Machine-learning estimates, not calculations

orthorhombic Ag₂O₃(010)/cubic Cs₂TeCl₆(110) interface | estimated r2SCAN+rVV10 | separation work: 0.56 J/m2